# Properties predicted by machine learning

crystalline Hf3TiN4 on amorphous HfSiO4 by ML-DFT (r2SCAN) (remark: a learned potential made the glass; this method failed a lab check) → Φ<sub>m</sub>,eff 4.89 eV
Co<sub>3</sub>Os/a-Al<sub>2</sub>O<sub>3</sub> stack by ML-DFT (r2SCAN) (remark: a learned potential made the glass; this method failed a lab check) → Φ<sub>m</sub>,eff 4.46 eV
Co3Bi on amorphous HfO2 by ML-DFT (r2SCAN) (remark: a learned potential made the glass; this method failed a lab check) → Φ<sub>m</sub>,eff 4.30 eV
Mn/a-Al<sub>2</sub>O<sub>3</sub> stack, with 2 O/nm² at the interface by ML-DFT (r2SCAN) (remark: a learned potential made the glass; this method failed a lab check) → Φ<sub>m</sub>,eff 4.42 eV
largely disordered HfPt/a-HfO<sub>2</sub> stack by ML-DFT (r2SCAN) (remark: a learned potential made the glass; this method failed a lab check) → Φ<sub>m</sub>,eff 3.62 eV
Fe<sub>3</sub>Re/a-SiO<sub>2</sub> stack by ML-DFT (r2SCAN) (remark: a learned potential made the glass; this method failed a lab check) → Φ<sub>m</sub>,eff 4.24 eV
crystalline RhZrC2 on amorphous ZrO2 by ML-DFT (r2SCAN) (remark: a learned potential made the glass; this method failed a lab check) → Φ<sub>m</sub>,eff 3.92 eV
MoTl/a-SiO<sub>2</sub> stack by ML-DFT (r2SCAN) (remark: a learned potential made the glass; this method failed a lab check) → Φ<sub>m</sub>,eff 3.86 eV
Pd3Ni on amorphous ZrO2 by ML-DFT (r2SCAN) (remark: a learned potential made the glass; this method failed a lab check) → Φ<sub>m</sub>,eff 4.81 eV
crystalline Zr<sub>3</sub>W/a-HfO<sub>2</sub> stack, with 2 O/nm² at the interface by ML-DFT (r2SCAN) (remark: a learned potential made the glass; this method failed a lab check) → Φ<sub>m</sub>,eff 3.59 eV
PtY/a-Al<sub>2</sub>O<sub>3</sub> stack, with 7 O/nm² at the interface by ML-DFT (r2SCAN) (remark: a learned potential made the glass; this method failed a lab check) → Φ<sub>m</sub>,eff 4.03 eV
crystalline Ti<sub>3</sub>Au/a-ZrO<sub>2</sub> stack, with 7 O/nm² at the interface by ML-DFT (r2SCAN) (remark: a learned potential made the glass; this method failed a lab check) → Φ<sub>m</sub>,eff 3.67 eV
Mo<sub>3</sub>Ti/a-HfO<sub>2</sub> stack by ML-DFT (r2SCAN) (remark: a learned potential made the glass; this method failed a lab check) → Φ<sub>m</sub>,eff 3.78 eV
crystalline Al3W on amorphous SiO2 by ML-DFT (r2SCAN) (remark: a learned potential made the glass; this method failed a lab check) → Φ<sub>m</sub>,eff 3.97 eV
Ni<sub>3</sub>Cu/a-HfSiO<sub>4</sub> stack by ML-DFT (r2SCAN) (remark: a learned potential made the glass; this method failed a lab check) → Φ<sub>m</sub>,eff 4.46 eV
crystalline NbZr/a-ZrO<sub>2</sub> stack by ML-DFT (r2SCAN) (remark: a learned potential made the glass; this method failed a lab check) → Φ<sub>m</sub>,eff 3.65 eV
crystalline W<sub>3</sub>Pt/a-ZrO<sub>2</sub> stack by ML-DFT (r2SCAN) (remark: a learned potential made the glass; this method failed a lab check) → Φ<sub>m</sub>,eff 4.16 eV
crystalline Ru<sub>3</sub>Rh/a-HfSiO<sub>4</sub> stack by ML-DFT (r2SCAN) (remark: a learned potential made the glass; this method failed a lab check) → Φ<sub>m</sub>,eff 4.93 eV
Ni3Si on amorphous ZrO2 by ML-DFT (r2SCAN) (remark: a learned potential made the glass; this method failed a lab check) → Φ<sub>m</sub>,eff 4.27 eV
Y3Ga on amorphous HfO2 by ML-DFT (r2SCAN) (remark: a learned potential made the glass; this method failed a lab check) → Φ<sub>m</sub>,eff 3.27 eV
Ru<sub>3</sub>Zr/a-HfSiO<sub>4</sub> stack by ML-DFT (r2SCAN) (remark: a learned potential made the glass; this method failed a lab check) → Φ<sub>m</sub>,eff 4.27 eV
crystalline Ta<sub>3</sub>HfN<sub>4</sub>/a-Al<sub>2</sub>O<sub>3</sub> stack by ML-DFT (r2SCAN) (remark: a learned potential made the glass; this method failed a lab check) → Φ<sub>m</sub>,eff 4.72 eV
crystalline Hf3ZrN4 on amorphous ZrO2 by ML-DFT (r2SCAN) (remark: a learned potential made the glass; this method failed a lab check) → Φ<sub>m</sub>,eff 3.46 eV
Pt<sub>3</sub>Sr/a-ZrO<sub>2</sub> stack by ML-DFT (r2SCAN) (remark: a learned potential made the glass; this method failed a lab check) → Φ<sub>m</sub>,eff 4.00 eV
crystalline NbBeN<sub>2</sub>/a-ZrO<sub>2</sub> stack by ML-DFT (r2SCAN) (remark: a learned potential made the glass; this method failed a lab check) → Φ<sub>m</sub>,eff 3.67 eV
crystalline W<sub>3</sub>ZrN<sub>4</sub>/a-ZrO<sub>2</sub> stack, with 4.5 O/nm² at the interface by ML-DFT (r2SCAN) (remark: a learned potential made the glass; this method failed a lab check) → Φ<sub>m</sub>,eff 4.36 eV
Si<sub>3</sub>Ti/a-Al<sub>2</sub>O<sub>3</sub> stack by ML-DFT (r2SCAN) (remark: a learned potential made the glass; this method failed a lab check) → Φ<sub>m</sub>,eff 4.09 eV
Fe<sub>3</sub>Ti/a-SiO<sub>2</sub> stack by ML-DFT (r2SCAN) (remark: a learned potential made the glass; this method failed a lab check) → Φ<sub>m</sub>,eff 3.97 eV
crystalline TaN/a-ZrO<sub>2</sub> stack by ML-DFT (r2SCAN) (remark: a learned potential made the glass; this method failed a lab check) → Φ<sub>m</sub>,eff 4.34 eV
crystalline NbZrC<sub>2</sub>/a-HfO<sub>2</sub> stack by ML-DFT (r2SCAN) (remark: a learned potential made the glass; this method failed a lab check) → Φ<sub>m</sub>,eff 4.05 eV
largely disordered SrZr/a-ZrO<sub>2</sub> stack, with 7 O/nm² at the interface by ML-DFT (r2SCAN) (remark: a learned potential made the glass; this method failed a lab check) → Φ<sub>m</sub>,eff 3.47 eV
crystalline Hf<sub>3</sub>Nb/a-Al<sub>2</sub>O<sub>3</sub> stack by ML-DFT (r2SCAN) (remark: a learned potential made the glass; this method failed a lab check) → Φ<sub>m</sub>,eff 3.65 eV